| Crystal | Symmetry | Functional | Remark | Result |
|---|---|---|---|---|
| amorphous 50.6HfO₂–16.2Li₂O–13.6B₂O₃–19.5SiO₂ (mol%) | - | ML-r²SCAN | a learned potential made the glass | low-frequency dielectric constant 10.7 |
| PbAs₂Se₄ (100) surface | C2/m | ML-r2SCAN+rVV10 | - | surface formation energy 0.22 J/m² |
| Ca₈MgPd₂ | C2/m | ML-r²SCAN | - | incompressibility 25.5 GPa |
| 2L-TaSe₂Br | - | ML-r2SCAN+rVV10 | this method failed a lab check | reversible work of separation per unit interface area 0.268 J/m² |
| cubic Si(110) grown on cubic GaAs(111)B, fit 2 | - | ML-r2SCAN+rVV10 with HSE06 band edges | - | Ev(Si) - Ev(GaAs) -0.12 eV |
| orthorhombic AuSn₄(001)/orthorhombic ScAlO₃(110) | - | ML-r2SCAN+rVV10 with HSE06 band edges | this method failed a lab check | barrier height ΦBn 2.70 eV |
| Ga₀.₆₂₅In₀.₃₇₅As/Al₀.₅₆₂₅Ga₀.₄₃₇₅As₀.₃₇₅Sb₀.₆₂₅ heterojunction grown on InP(001) | - | ML-HSE06+SOC | this method failed a lab check | Ec(Al₀.₅₆₂₅Ga₀.₄₃₇₅As₀.₃₇₅Sb₀.₆₂₅) - Ec(In₀.₃₇₅Ga₀.₆₂₅As) 1.02 eV |
| Cs3Rb3Tl2F9 | P422 | ML-HSE06 | - | predicted band gap 1.56 eV |